Machine-learning estimates, not calculations

α-Al2O3 in R-3c, nearest-neighbor pair of an extra, interstitial oxygen atom and a niobium atom occupying an aluminum site; ML-estimated HSE06; binding energy evaluated at mid-gap: 2.54 eV
wurtzite ZnO, In on Zn's site next to interstitial Zn; estimated HSE06; energy gain upon In_Zn(+1) + Zn_i(+2) → In_Zn–Zn_i(+3): -1.12 eV
monoclinic HfO2 in P21/c, Zr replacing a Hf atom beside a Li_Hf substitution; estimated HSE06; binding energy (positive if they attract) (Li_Hf(-3) + Zr_Hf(0) → Li_Hf–Zr_Hf(-3)): 0.09 eV
wurtzite GaN in P63mc, S on N's site next to interstitial Cl; ML-HSE06; binding energy (positive if they attract) (S_N(+1) + Cl_i(-1) → S_N–Cl_i(0)): 0.58 eV
diamond cubic Si, complex of Ag substituting for Si and Ga in place of one Si atom; ML-HSE06; pair binding energy (Ag_Si(+1) + Ga_Si(-1) + h⁺ → Ag_Si–Ga_Si(+1)): 1.28 eV
h-BN, Mo substituting for B next to substitutional Si on the B sublattice; ML-predicted HSE06; fixed-charge binding energy for Mo_B(0) + Si_B(0) → Mo_B–Si_B(0): 1.22 eV
β-Ga2O3, nearest-neighbor pair of Mg replacing a Ga atom and substitutional Ca on the Ga sublattice; surrogate HSE06; binding energy at E_F = the host's own trapped hole's level: 0.57 eV
InGaZnO4 in P2/m, complex of W at a site normally held by Zn and a single Ti atom replacing In at nearest-neighbour separation, an ordered alloy; ML-estimated HSE06; energy lowering upon pairing, Ti_In(+1) + W_Zn(+1) → Ti_In–W_Zn(+2): -0.25 eV
4H-SiC, interstitial Mn beside Mg replacing a Si atom; ML-predicted HSE06; binding energy of the complex formed via Mg_Si(0) + Mn_i(+2) → Mg_Si–Mn_i(+2): 2.29 eV
diamond, B on C's site next to Pd on C's site; ML-predicted HSE06; fixed-charge binding energy for B_C(-1) + Pd_C(-2) → B_C–Pd_C(-3): -1.78 eV
α-quartz SiO2, C substituting for O with an interstitial C atom as its nearest neighbour; ML-estimated HSE06; binding energy of the neutral pair: 4.28 eV
diamond-cubic Ge in Fd-3m, interstitial Li next to interstitial O; ML-HSE06; E_B (neutral): 0.38 eV